# Values estimated by a neural network for possibly hypothetical materials (not simulated directly)

The (B_Zr + Zr_B) defect complex in FeZr3B4 [Pmmm, orthorhombic] (charge: 0) was studied in ML-r2SCAN, where its formation energy of a close antisite pair equals 7.0 eV. Ba_Rb in PdRb2F6 [Fm-3m, cubic] was studied in ML-HSE06 (remark: further charges may be stable), where its (+/0) CTL above the VBM equals 3.2 eV.